Machine-learning estimates, not calculations

surrogate r²SCAN+rVV10 gives P6/mmm NbAu2(10-10) on R-3m Bi2Te2Se(0001) (remark: this method failed a lab check: work of separation) an interfacial work of separation of 1.85 J/m².
surrogate r²SCAN+rVV10 predicts that Cmc21 Zn2PN3(100) on Fdd2 PtF4(100) has an interfacial work of separation of 1.18 J/m².
surrogate r²SCAN+rVV10 predicts that the LaPb$_{3}$(100) [Pm-3m]/TaN(100) [Fm-3m] interface has an interfacial work of separation of 1.33 J/m².
surrogate r²SCAN+rVV10 gives Fm-3m YH2(111) on P63/mmc Ti3Al(10-10) an interfacial work of separation of 2.19 J/m².
surrogate r²SCAN+rVV10 predicts that P63/mmc Zr2InN(0001) on I4/mcm Nb5Si3(101) has an interfacial work of separation of 3.86 J/m².
surrogate r²SCAN+rVV10 gives Ti(0001)/Ta$_{2}$O$_{5}$(100) (remark: this method failed a lab check: a work of adhesion's change between two substrates) an interfacial work of separation of 3.37 J/m².
surrogate r²SCAN+rVV10 predicts that the Dy(0001) [P6$_{3}$/mmc]/LiI(100) [Fm-3m] interface (remark: this method failed a lab check: work of separation) has an interfacial work of separation of 0.55 J/m².
surrogate r²SCAN+rVV10 predicts that the MnSb(10-10) [P6$_{3}$/mmc]/CuGaTe$_{2}$(110) [I-42d] interface (remark: this method failed a lab check: work of separation) has an interfacial work of separation of 1.04 J/m².
surrogate r²SCAN+rVV10 gives the LaRh$_{2}$(100) [Fd-3m]/Co$_{2}$Si(001) [Pnma] interface an interfacial work of separation of 3.42 J/m².
surrogate r²SCAN+rVV10 predicts that the Nb(110) [Im-3m]/AlAs(111)A [F-43m] interface (remark: this method failed a lab check: work of separation) has an interfacial work of separation of 2.73 J/m².
surrogate r²SCAN+rVV10 predicts that Cmc21 WP2(010) on R-3m B(01-12) (remark: this method failed a lab check: work of separation) has an interfacial work of separation of 3.49 J/m².
surrogate r²SCAN+rVV10 predicts that the HfIr$_{3}$(110) [Pm-3m]/YPt$_{2}$(110) [Fd-3m] interface has an interfacial work of separation of 4.79 J/m².
surrogate r²SCAN+rVV10 predicts that the MgAg(100) [Pm-3m]/CaZnF$_{4}$(101) [I4$_{1}$/a] interface (remark: this method failed a lab check: work of separation) has an interfacial work of separation of 1.73 J/m².
surrogate r²SCAN+rVV10 gives the Ga(001) [Cmce]/SnO$_{2}$(100) [P4$_{2}$/mnm] interface (remark: this method failed a lab check: work of separation) an interfacial work of separation of 0.95 J/m².
surrogate r²SCAN+rVV10 gives the TiGa$_{3}$(001) [I4/mmm]/Y$_{3}$TaO$_{7}$(010) [C222$_{1}$] interface (remark: this method failed a lab check: work of separation) an interfacial work of separation of 1.13 J/m².
surrogate r²SCAN+rVV10 gives Fm-3m Ca(100) on Fm-3m Pd(110) an interfacial work of separation of 3.79 J/m².